Calculated results with some random noise added

beta-Ga2O3 [C2/m], N on O's site next to Zn on Ga's site by approximate HSE06 -> binding energy E$_b$ (neutral defects, positive = bound) 0.71 eV
α-Al2O3 [R-3c], La on Al's site next to interstitial Cu by approximate HSE06 (remark: La_Al–Cu_i(+4) may not be converged) -> binding energy E$_b$ (La$_{Al}^{+}$ + Cu$_{i}^{3+}$ → (La$_{Al}$-Cu$_{i}$)$^{4+}$, positive = bound) -0.3 eV
β-Si$_3$N$_4$, Ge$_{Si}$–Si$_{N}$ center by approximate HSE06 (remark: Ge_Si–Si_N(+1) can rearrange into a lower defect; the host may rearrange around Ge_Si–Si_N(+1); Ge_Si–Si_N can rearrange into a lower defect) -> binding energy E$_b$ (Ge$_{Si}^{0}$ + Si$_{N}^{+}$ → (Ge$_{Si}$-Si$_{N}$)$^{+}$, positive = bound) 0.3 eV
ordered Hf$_{0.5}$Zr$_{0.5}$O$_2$ [Pc, no. 7], N$_{O}$–Sc$_{Hf}$ center, modeled as an ordered alloy by approximate HSE06 (remark: the host may rearrange around N_O–Sc_Hf(+4); the host may rearrange around N_O(+7); N_O(+7) may not be converged; the host may rearrange around Sc_Hf(+1)) -> binding energy E$_b$ (Fermi level at the host's own trapped hole's level, positive = bound) 0.85 eV
diamond cubic Si, Sb$_{Si}$–Sb$_{Si}$ center by approximate HSE06 -> binding energy E$_b$ (Sb$_{Si}^{+}$ + Sb$_{Si}^{+}$ + 2 e⁻ → (Sb$_{Si}$-Sb$_{Si}$)$^{0}$, positive = bound) -0.48 eV
4H-SiC, Cl$_{C}$–H$_{i}$ center by approximate HSE06 (remark: Cl_C–H_i(+4) may not be converged) -> binding energy E$_b$ (E$_F$ at the VBM, positive = bound) -1.2 eV
monoclinic ZrO$_2$ [P2$_1$/c, no. 14], Ge$_{Zr}$–Y$_{Zr}$ center by approximate HSE06 -> binding energy E$_b$ (Ge$_{Zr}^{0}$ + Y$_{Zr}^{-}$ → (Ge$_{Zr}$-Y$_{Zr}$)$^{-}$, positive = bound) -0.01 eV
wurtzite GaN [P63mc], As on N's site next to As on N's site by approximate HSE06 -> binding energy E$_b$ (As$_{N}^{+}$ + As$_{N}^{+}$ → (As$_{N}$-As$_{N}$)$^{2+}$, positive = bound) 1.42 eV
ferroelectric orthorhombic HfO$_2$, Si$_{Hf}$–Ta$_{Hf}$ center by approximate HSE06 -> binding energy E$_b$ (Si$_{Hf}^{2-}$ + Ta$_{Hf}^{0}$ → (Si$_{Hf}$-Ta$_{Hf}$)$^{2-}$, positive = bound) 0.15 eV
2H-WSe$_2$ [P6$_3$/mmc, no. 194], N$_{Se}$–Vac$_{W}$ center by approximate HSE06 -> binding energy E$_b$ (N$_{Se}^{-}$ + Vac$_{W}^{-}$ → (N$_{Se}$-Vac$_{W}$)$^{2-}$, positive = bound) -0.08 eV
zinc-blende AlAs [F-43m, no. 216], Vac$_{As}$–H$_{i}$ center by approximate HSE06 -> binding energy E$_b$ (Vac$_{As}^{0}$ + H$_{i}^{-}$ → (Vac$_{As}$-H$_{i}$)$^{-}$, positive = bound) 1.29 eV
α-quartz SiO2 [P3221], B on Si's site next to interstitial Cu by approximate HSE06 -> binding energy E$_b$ (B$_{Si}^{0}$ + Cu$_{i}^{+}$ → (B$_{Si}$-Cu$_{i}$)$^{+}$, positive = bound) 2.3 eV
wurtzite ZnO [P63mc], In on Zn's site next to Sn on Zn's site by approximate HSE06 -> binding energy E$_b$ (In$_{Zn}^{+}$ + Sn$_{Zn}^{+}$ + e⁻ → (In$_{Zn}$-Sn$_{Zn}$)$^{+}$, positive = bound) -0.27 eV
wurtzite AlN [P63mc], Li on Al's site next to Mg on Al's site by approximate HSE06 -> binding energy E$_b$ (Li$_{Al}^{-}$ + Mg$_{Al}^{-}$ → (Li$_{Al}$-Mg$_{Al}$)$^{2-}$, positive = bound) -0.57 eV
HfSiO$_4$ [I4$_1$/amd, no. 141], Al$_{Si}$–Si$_{Hf}$ center by approximate HSE06 (remark: Al_Si–Si_Hf can rearrange into a lower defect) -> binding energy E$_b$ (Al$_{Si}^{-}$ + Si$_{Hf}^{0}$ → (Al$_{Si}$-Si$_{Hf}$)$^{-}$, positive = bound) 0.63 eV
diamond-cubic Ge, As$_{Ge}$–Bi$_{Ge}$ center by approximate HSE06 -> binding energy E$_b$ (neutral defects, positive = bound) 0.81 eV